Estimates, from a fitted model

Columns: ML-estimated effective electron mass [m₀]; ML-estimated Debye temperature θ_D [kelvin]; ML-estimated volume per atom [Å³ per atom]
Ca<sub>3</sub>AlInO<sub>6</sub> | 0.45 490 12.98
ZnI | 0.28 140 32.8
Ba<sub>2</sub>Ca<sub>2</sub>Sb<sub>2</sub>O | 0.21 230 30.0
LiGaV<sub>2</sub>O<sub>7</sub> | 7.1 450 12.01
MoBr | 1.1 160 24.1
Cd2Si | 0.15 270 21.9